compound; symmetry; case; functional; remark; result
MgRu2Te5(1 1 0) slab; Pmn21; -; ML-r2SCAN+rVV10; -; ionization potential (IP) 4.64 eV
a-Ta0.7Si0.3O1.43N0.61/single-layer WS2 insulator-semiconductor interface; -; -; ML-r2SCAN with hybrid band edges; "a learned potential made the glass; this method failed a lab check"; electron barrier height 0.51 eV
Fm-3m TiC(100) on Pnma Sb2S3(100), fit 2; -; -; ML-r2SCAN+rVV10; this method failed a lab check; interface separation energy 0.47 J/m2
Pt3GeSe5; P-1; -; ML-r2SCAN+rVV10; -; bulk modulus B_0 76 GPa
NiCr3(SO4)6; R3; -; ML-r2SCAN; -; bulk modulus B_0 59 GPa
FeAlCrO4; C2/c; -; ML-r2SCAN+U; -; average electron effective mass 1.71 m_e
Al4NiRh3(1 0 1) slab; I4/mmm; -; ML-r2SCAN; -; E_vac − E_F 4.49 eV
amorphous Sb4Se83Te13; -; -; ML-r2SCAN with HSE06's shift; "a learned potential made the glass; this method failed a lab check"; predicted band gap energy by the Tauc method 1.09 eV
Bi3GaS6; R3m; -; ML-r2SCAN+rVV10; -; κ_L (avg., isotopically pure, 300 K, r2SCAN-BTE) 1.26 W m-1 K-1
Cd2TeSe; I-42d; nitrogen-on-selenium substitution; ML-HSE06; further charges may be stable; E(0/-) - E_VBM 0.05 eV
non-crystalline 70.4SiO2–15.7B2O3–10.1Al2O3–3.8ZnO (mol%); -; -; ML-r2SCAN with HSE06's shift; "a learned potential made the glass; this method failed a lab check"; predicted band gap energy by the Tauc method 6.82 eV
monolayer GeS on TiN(100); -; -; ML-r2SCAN+rVV10; -; unrelaxed W_sep 0.81 J/m2